Machine-learning estimates (not simulated directly).

| crystal | method | remark | work of separation [J/m²] |
|---|---|---|---|
| AgBiP2Se6 bilayer | ML-r²SCAN+rVV10 | this method failed a lab check | 0.262 |